Approximate values: calculated results with some random noise added.

The approximate HSE06 + SOC functional places the electron barrier from the first layer into the second for a GaAs1−xPx (x = 0.0625)/GaAs1−xPx (x = 0.375) heterostructure (substrate: GaAs(110)) at 0.0 eV.
Note that the approximate HSE06 + SOC electron barrier from the first layer into the second for an AlAs/InxGa1−xAs (x = 0.125) heterostructure (substrate: GaAs(110)) is -0.1 eV.
Modelling In0.0625Al0.4375Ga0.5N/In0.125Ga0.875N on GaN(0001) with approximate HSE06 + SOC, one finds that the electron barrier from the first layer into the second is -0.66 eV.
System: an In0.375Al0.5625Ga0.0625N/In0.375Al0.1875Ga0.4375N heterostructure (substrate: ZnO(0001)); functional: approximate HSE06 + SOC; electron barrier from the first layer into the second: -0.43 eV.
Q: What is the approximate HSE06 + SOC electron barrier from the first layer into the second for an In0.25Al0.0625Ga0.6875Sb/In0.6875Al0.3125As0.5Sb0.5 heterostructure (substrate: GaSb(001))? A: 0.01 eV.
For the electron barrier from the first layer into the second of a β-AlGaO3/β-(AlxGa1−x)2O3 (x = 0.125) heterostructure (substrate: β-Al0.25Ga1.75O3(010)), approximate dielectric-dependent hybrid + SOC yields -0.77 eV.
If you need the electron barrier from the first layer into the second for a HgxMg1−xS (x = 0.1875)/HgxZn1−xS (x = 0.625) heterostructure (substrate: GaAs(110)), approximate HSE06 + SOC gives -1.39 eV.
Our approximate HSE06 + SOC estimate of the electron barrier from the first layer into the second for a Si/Ge1−xSnx (x = 0.125) heterostructure (substrate: Ge(110)) is 0.2 eV.
According to approximate HSE06 + SOC, the electron barrier from the first layer into the second for an In0.6875Al0.3125As0.5625Sb0.4375/GaSb heterostructure (substrate: GaSb(001)) equals about 0.4 eV.
The entry for an AlAs1−xPx (x = 0.6875)/GaAs1−xPx (x = 0.0625) heterostructure (substrate: GaAs(001)) records the approximate HSE06 + SOC electron barrier from the first layer into the second as 0.19 eV.
Turning to a CaxPb1−xTiO3 (x = 0.5)/KTaO3 heterostructure (substrate: SrTiO3(001)) (remark: this method failed a lab check: barrier for electrons), the approximate dielectric-dependent hybrid + SOC electron barrier from the first layer into the second amounts to 0.05 eV.
